| crystal | space group | functional | direct absorption coefficient at 589 nm [per μm] |
|---|---|---|---|
| BrH$_{12}$N$_7$P$_2$ | P$\bar{1}$ | ML-r2SCAN+rVV10 shifted to the HSE06 gap | 0 |